# Properties predicted by machine learning for possibly hypothetical materials

Formula; Space group; Functional; Result
Ba3Dy2Ag2O5Te2; P-1; ML-r2SCAN+rVV10; elastic tensor component C44 29.0 GPa
Ba2SrAl2N4; C2/c; ML-r²SCAN; volume per atom 17.0 Å³ per atom